Sr2SnO2S2 (space group C2/m)
functional: ML-r²SCAN
elastic constant C$_{66}$: 29.7 GPa